# Estimates from a network trained on simulations for possibly hypothetical materials (not calculations)

[ML-r²SCAN+rVV10] amorphous In68Hf24N8 oxide (remark: a learned potential made the glass): mean bond distance = 2.115 angstrom
[ML-r2SCAN] NbPd14In in P4/mmm: reflectance (λ = 633 nm) = 67.7 %
[ML-r2SCAN] AgAsOF₄ in #14: electron density-of-states effective mass = 0.56 m₀
[ML-r2SCAN] Ti2MnSiN in P4/mmm: minimum plasma energy ħω_p = 3.26 eV
[ML-r2SCAN] RbZn₂AlO₄ in #121, at 300 K: lattice contribution to the thermal conductivity = 6.1 W/(m K)
[ML-r²SCAN+U shifted to the HSE06 gap] BaZnMn2F8 in P2/m: Abbe value = 69
[ML-r²SCAN+rVV10 shifted to the HSE06 gap] Ag₂CdGeS₂Se₂ in #8: long-wavelength refractive index = 2.66
[ML-r2SCAN] Mn9FeCo8Ga18 in C2/m: absolute spin polarisation at the Fermi level = 16.5 %